ZnGeOTe (I$\bar{4}$m2); ML-r2SCAN meta-GGA; free-carrier plasma frequency 1.81 eV
Co$_{4}$CuSn$_{5}$Sb$_{2}$Pb$_{2}$ (Pm); ML-r2SCAN+rVV10; free-carrier plasma frequency 3.14 eV
Ca$_{6}$Mg$_{6}$Sc$_{5}$Ag (Pmma); ML-r2SCAN meta-GGA; free-carrier plasma frequency 2.12 eV
Nb$_{28}$InGaMo$_{2}$ (Imm2); ML-r2SCAN meta-GGA; free-carrier plasma frequency 4.23 eV
Sr$_{15}$Ag$_{14}$Sn$_{9}$ (P4/mmm); ML-r2SCAN meta-GGA; free-carrier plasma frequency 2.17 eV
TiZnGaAl (Pmmm); ML-r2SCAN meta-GGA; free-carrier plasma frequency 5.24 eV
SrCo$_{7}$RhS$_{4}$ (P$\bar{1}$); ML-r2SCAN meta-GGA; free-carrier plasma frequency 1.50 eV
YCu$_{6}$SnIr$_{3}$ (C2/m); ML-r2SCAN meta-GGA; free-carrier plasma frequency 3.63 eV
In$_{6}$Co$_{2}$Tc$_{6}$Bi$_{3}$Pd$_{18}$ (Pm); ML-r2SCAN meta-GGA; free-carrier plasma frequency 2.52 eV
KFe$_{2}$Al$_{9}$ (P6/mmm); ML-r2SCAN meta-GGA; free-carrier plasma frequency 2.56 eV
LaAuAl$_{4}$ (P$\bar{3}$1m); ML-r2SCAN meta-GGA; free-carrier plasma frequency 3.92 eV
SrFePdPt2Au (Cmc21); ML-r2SCAN meta-GGA; free-carrier plasma frequency 3.14 eV
CaIrRhGe2 (I-4m2); ML-r2SCAN meta-GGA; free-carrier plasma frequency 4.40 eV
Be$_{3}$In$_{4}$Fe$_{16}$CuN$_{8}$ (P$\bar{3}$m1); ML-r2SCAN meta-GGA; free-carrier plasma frequency 1.90 eV
Ca$_{11}$Mg$_{9}$Zn$_{4}$ (Cmmm); ML-r2SCAN meta-GGA; free-carrier plasma frequency 3.74 eV
La$_{4}$Ge$_{2}$I$_{3}$ (P$\bar{3}$m1); ML-r2SCAN+rVV10, from the Fermi surface; mean intraband plasma frequency 1.91 eV
Ca$_{3}$Ni$_{4}$P$_{4}$ (Immm); ML-r2SCAN meta-GGA; free-carrier plasma frequency 3.41 eV
Y3AlGaNi (P4/mmm); ML-r2SCAN meta-GGA; free-carrier plasma frequency 3.78 eV
Sc$_{3}$Zr$_{7}$C$_{9}$ (P1); ML-r2SCAN meta-GGA; free-carrier plasma frequency 2.55 eV
Sr13Al3In10Pt (Pbcm); ML-r2SCAN, from the Fermi surface; mean intraband plasma frequency 1.63 eV
Ga$_{2}$ZrSnN (P2$_{1}$/c); ML-r2SCAN meta-GGA; free-carrier plasma frequency 4.60 eV
TiPdPtIn (I$\bar{4}$m2); ML-r2SCAN meta-GGA; free-carrier plasma frequency 2.24 eV
Ca$_{2}$AuRh$_{3}$ (P3m1); ML-r2SCAN meta-GGA; free-carrier plasma frequency 3.42 eV
MoNiB (Pnma); ML-r2SCAN meta-GGA; free-carrier plasma frequency 3.05 eV
Al8Cr7Se20 (I41/a); ML-r2SCAN+rVV10; free-carrier plasma frequency 0.88 eV
Ca$_{2}$InGa$_{2}$ (Cmmm); ML-r2SCAN meta-GGA; free-carrier plasma frequency 5.24 eV
SrNi$_{2}$Sb$_{2}$ (C2/m); ML-r2SCAN meta-GGA; free-carrier plasma frequency 4.03 eV
Pt$_{2}$V (P$\bar{3}$m1); ML-r2SCAN meta-GGA; free-carrier plasma frequency 5.35 eV
HfTiNi$_{2}$Si$_{4}$ (P4mm); ML-r2SCAN meta-GGA; free-carrier plasma frequency 3.60 eV
Al5Co2Ni2Pd4 (Pmmn); ML-r2SCAN meta-GGA; free-carrier plasma frequency 3.66 eV
Rb$_{8}$Ra$_{15}$Sc$_{5}$P$_{4}$ (P$\bar{6}$m2); ML-r2SCAN meta-GGA; free-carrier plasma frequency 1.02 eV
Nb5Sn3N (P63/mcm); ML-r2SCAN meta-GGA; free-carrier plasma frequency 2.82 eV